| Crystal | Space group | System | Theory | Remark | Result |
|---|---|---|---|---|---|
| Co7La12Li3Si11 | Pm-3m | - | ML-DFT-r2SCAN | - | formation energy per atom -0.58 eV per atom |
| SiAsCl (0001) | R3m | - | ML-r2SCAN+rVV10 | - | surface energy 0.11 J m⁻² |
| 4H-SiC–amorphous Sm2Zr2O7 interface | - | - | ML-r2SCAN with hybrid band edges | a learned potential made the glass; this method failed a lab check; 4f levels left out | conduction band step from 4H-SiC to Sm2Zr2O7 0.17 eV |
| R-3 BaSnF6(01-12) on P-4m2 AlInAs2(100) [zincblende (110)] | - | - | ML-r2SCAN+rVV10 | this method failed a lab check | W_sep 0.78 J m⁻² |
| SmSbO4 | P2_1/c | - | ML-DFT-r2SCAN | - | total (electronic + ionic) dielectric constant 15.2 |
| ThSiH | Cmcm | - | ML-DFT-r2SCAN | - | rigidity modulus 65 GPa |
| Ge6FeTe2 | P-62m | (21-30) surface | ML-DFT-r2SCAN | - | surface energy 0.47 J m⁻² |
| Y3Ir2PdAl3 | P-62m | (21-31) surface | an ML model of the study of adsorption in HSE06+D4 (starting from r2SCAN's structures) | - | CO adsorption energy (HSE06+D4) -2.10 eV |